{"compound": "orthorhombic BaTb2S4", "space_group": "#62", "method": "ML-r2SCAN+rVV10", "mean phonon frequency [1/cm]": 172}
{"compound": "LaPrHfBe2O7", "space_group": "P1", "method": "ML-DFT-r2SCAN", "mean phonon frequency [1/cm]": 398}
{"compound": "tetragonal Rh4CoC", "space_group": "#124", "method": "ML-DFT-r2SCAN", "mean phonon frequency [1/cm]": 226}
{"compound": "cubic Ca4In3Ga4Bi", "space_group": "#216", "method": "ML-r2SCAN+rVV10", "mean phonon frequency [1/cm]": 123}
{"compound": "NbVO4", "space_group": "C2/m", "method": "ML-r2SCAN+U", "mean phonon frequency [1/cm]": 387}
{"compound": "BaBi2S4", "space_group": "Cmcm", "method": "ML-DFT-r2SCAN", "mean phonon frequency [1/cm]": 136}
{"compound": "CaGa5Si3", "space_group": "Pm", "method": "ML-DFT-r2SCAN", "mean phonon frequency [1/cm]": 187}
{"compound": "tetragonal La3Co6Sn13Ge3", "space_group": "#139", "method": "ML-DFT-r2SCAN", "mean phonon frequency [1/cm]": 132}
{"compound": "hexagonal SrIr3B2", "space_group": "#191", "method": "ML-DFT-r2SCAN", "mean phonon frequency [1/cm]": 256}
{"compound": "monoclinic MnV2F6", "space_group": "#12", "method": "ML-r2SCAN+U", "mean phonon frequency [1/cm]": 269}
{"compound": "monoclinic Ba3LiAlSi5", "space_group": "#6", "method": "ML-DFT-r2SCAN", "mean phonon frequency [1/cm]": 200}
{"compound": "tetragonal Ni2ZnGeSe4", "space_group": "#82", "method": "ML-DFT-r2SCAN", "mean phonon frequency [1/cm]": 154}
{"compound": "Pd2Cu", "space_group": "Pnma", "method": "ML-DFT-r2SCAN", "mean phonon frequency [1/cm]": 148}
{"compound": "monoclinic Ni5PtTe12", "space_group": "#12", "method": "ML-DFT-r2SCAN", "mean phonon frequency [1/cm]": 129}
{"compound": "triclinic BaSr2In3F15", "space_group": "#1", "method": "ML-DFT-r2SCAN", "mean phonon frequency [1/cm]": 242}
{"compound": "tetragonal BaNdGaO4", "space_group": "#107", "method": "ML-DFT-r2SCAN", "mean phonon frequency [1/cm]": 283}
{"compound": "triclinic BaTmCo4O7", "space_group": "#1", "method": "ML-r2SCAN+U", "mean phonon frequency [1/cm]": 298}
{"compound": "orthorhombic Mn3GaRuSe8", "space_group": "#46", "method": "ML-DFT-r2SCAN", "mean phonon frequency [1/cm]": 154}
{"compound": "CaTiGeO5", "space_group": "C2/c", "method": "ML-DFT-r2SCAN", "mean phonon frequency [1/cm]": 382}
{"compound": "hexagonal ZrIr3B4", "space_group": "#176", "method": "ML-DFT-r2SCAN", "mean phonon frequency [1/cm]": 330}
{"compound": "Dy2BC", "space_group": "C2/m", "method": "ML-DFT-r2SCAN", "mean phonon frequency [1/cm]": 327}
{"compound": "RuSiON5H12F7", "space_group": "Pc", "method": "ML-r2SCAN+rVV10", "mean phonon frequency [1/cm]": 1039}
{"compound": "ZnO2", "space_group": "I4/m", "method": "ML-r2SCAN+U", "mean phonon frequency [1/cm]": 357}
{"compound": "cubic MgBe3O4", "space_group": "#215", "method": "ML-DFT-r2SCAN", "mean phonon frequency [1/cm]": 556}